Machine-learning estimates, not calculations

When hexagonal Nb4AlC3(0001) with a hexagonal Pm(0001) overlayer is calculated with surrogate r2SCAN+rVV10, the work of separation (WoS) is 3.12 J/m². We ran surrogate r2SCAN+rVV10 on hcp Os(10-11) with a hexagonal Pd2Ge(10-10) overlayer and found that its work of separation (WoS) is 4.19 J/m². When cuprite Cu2O(111) with a hexagonal AlN(0001)A overlayer is calculated with surrogate r2SCAN+rVV10, the work of separation (WoS) is 2.56 J/m². When monoclinic Hf2Te(100) with a cubic Ir(100) overlayer is calculated with surrogate r2SCAN+rVV10, the work of separation (WoS) is 4.06 J/m². When tetragonal BaSrTi2O6(110) [perovskite (100)] with an orthorhombic Bi2TeO5(100) overlayer is calculated with surrogate r2SCAN+rVV10, the work of separation (WoS) is 1.23 J/m². When cubic Sc3InN(100) with a rutile RuO2(110) overlayer is calculated with surrogate r2SCAN+rVV10, the work of separation (WoS) is 4.71 J/m². We ran surrogate r2SCAN+rVV10 on tetragonal NbAs(001) with a rhombohedral MoB2(10-14) overlayer and found that its work of separation (WoS) is 3.96 J/m². When SiO2(100) (P4_12_12) with a fcc Au(111) overlayer is calculated with surrogate r2SCAN+rVV10 (remark: this method failed a lab check: work of separation), the work of separation (WoS) is 1.46 J/m². We ran surrogate r2SCAN+rVV10 on Pm-3m LaCd(110) on Pbam Ru5Si3(110) and found that its work of separation (WoS) is 3.33 J/m². We ran surrogate r2SCAN+rVV10 on hexagonal Ti(0001) with a monoclinic TaSe3(001) overlayer and found that its work of separation (WoS) is 3.05 J/m². We ran surrogate r2SCAN+rVV10 on hexagonal NbN(10-12) with a bcc Na(110) overlayer and found that its work of separation (WoS) is 1.7 J/m². When hexagonal BaNiO3(10-10) with an α2-Ti3Al(10-10) overlayer is calculated with surrogate r2SCAN+rVV10 (remark: this method failed a lab check: work of separation), the work of separation (WoS) is 5.3 J/m². When Pm-3n Nb3Sn(100) on R-3m Bi2GeTe4(0001) is calculated with surrogate r2SCAN+rVV10 (remark: this method failed a lab check: work of separation), the work of separation (WoS) is 2.06 J/m². When hcp Lu(0001) with a monoclinic Pt6Si5(001) overlayer is calculated with surrogate r2SCAN+rVV10, the work of separation (WoS) is 4.59 J/m². We ran surrogate r2SCAN+rVV10 on hexagonal Pd2Si(10-10) with a cubic LaSe(100) overlayer and found that its work of separation (WoS) is 1.99 J/m². We ran surrogate r2SCAN+rVV10 on Im-3m V(110) on R-3m KErS2(10-14) (remark: this method failed a lab check: work of separation) and found that its work of separation (WoS) is 1.57 J/m². When cubic YH2(111) with a hexagonal AuSn(10-11) overlayer is calculated with surrogate r2SCAN+rVV10, the work of separation (WoS) is 1.6 J/m². When tetragonal Pd4Se(100) with a hexagonal ZrB2(11-20) overlayer is calculated with surrogate r2SCAN+rVV10, the work of separation (WoS) is 4.53 J/m². When cubic LaMg(100) with a cubic ZrRu(110) overlayer is calculated with surrogate r2SCAN+rVV10, the work of separation (WoS) is 2.5 J/m². When rhombohedral RbSmS2(10-14) with a hexagonal HfB2(10-11) overlayer is calculated with surrogate r2SCAN+rVV10 (remark: this method failed a lab check: work of separation), the work of separation (WoS) is 1.33 J/m². We ran surrogate r2SCAN+rVV10 on cubic TbHg(110) with a cubic LaRh2(110) overlayer and found that its work of separation (WoS) is 3.07 J/m². When Fd-3m ZrMo2(100) on R-3m CdCN2(01-12) is calculated with surrogate r2SCAN+rVV10 (remark: this method failed a lab check: work of separation), the work of separation (WoS) is 2.08 J/m². When trigonal SrZn2As2(10-11) with a cementite-type Cr3C(001) overlayer is calculated with surrogate r2SCAN+rVV10 (remark: this method failed a lab check: work of separation), the work of separation (WoS) is 2.54 J/m². We ran surrogate r2SCAN+rVV10 on anti-Ruddlesden–Popper Ca4Bi2O(001) with a tetragonal Zr9S2(001) overlayer (remark: this method failed a lab check: work of separation) and found that its work of separation (WoS) is 1.39 J/m².